| compound | symmetry | system | functional | remark | result |
|---|---|---|---|---|---|
| hexagonal KGeSb | P6_3mc, #186 | (10-10) face | ML-RPBE | - | RPBE ΔE_ads(*N) 1.29 eV |
| monoclinic BaSn2F6 | C2/c, #15 | - | ML-r²SCAN | - | valence-band hole effective mass 2.69 mₑ |
| AcCoSe3 | C2/c | (11-1) surface | ML-r²SCAN | - | ionisation energy 5.11 eV |
| orthorhombic NaRhGeO4 | Imma, #74 | - | ML-PBEsol+U | without LO-TO splitting | highest-frequency Γ mode without LO–TO splitting 690 cm⁻¹ |
| Ru (0001) in contact with LaInO3 (100) | - | - | ML-r2SCAN+rVV10 with HSE06 band edges | - | φBn 1.50 eV |
| Nb2Pt3Sb | P63/mmc | (11-20) surface | ML-r²SCAN | - | surface energy γ 1.51 J/m² |
| amorphous Ta45Al40Zr15 oxide | - | - | ML-r2SCAN+rVV10 | a learned potential made the glass | mass per unit volume 6.05 g/cm^3 |
| monoclinic Cr3Sn5Pt2S10O40 | C2/c, #15 | (10-1) face | ML-r2SCAN+U+rVV10 | - | ionisation energy 5.69 eV |
| orthorhombic Cs4NiAuSbP3 | Amm2, #38 | - | ML-r²SCAN | - | shear elastic modulus 7.9 GPa |
| largely disordered W3Rh gate electrode on a-Al2O3, with 4.5 O/nm² at the interface | - | - | ML-r²SCAN | a learned potential made the glass; this method failed a lab check | effective work function of the metal on the dielectric 4.68 eV |
| Hf0.54Zr0.25Si0.21O2 glass | - | - | ML-r2SCAN+rVV10 | a learned potential made the glass | mass per unit volume 6.95 g/cm^3 |
| InxGa1−xAs (x = 0.5625)/InAs0.25P0.625Sb0.125 heterostructure (substrate: InAs(110)) | - | - | ML-HSE06 + SOC | this method failed a lab check | ΔEv (In0.5625Ga0.4375As relative to InAs0.25P0.625Sb0.125) 0.15 eV |
| triclinic Fr6Th2UBAu6C2 | P1, #1 | (11-1) face | ML-GGA-PBEsol | - | surface energy γ 0.29 J/m² |
| 1L WSe2 with an a-Al0.5Ta0.5O1.45N0.36 overlayer | - | - | ML-r2SCAN with hybrid band edges | a learned potential made the glass; this method failed a lab check | conduction-edge offset (Al0.5Ta0.5O1.45N0.36 relative to WSe2) 0.46 eV |
| LaRu2IrSi2 | Cmmm | - | ML-r²SCAN | - | shear elastic modulus 102 GPa |
| orthorhombic Mo2Te3 | Cmcm, #63 | - | ML-r2SCAN+rVV10 | - | ΔEf -0.14 eV per atom |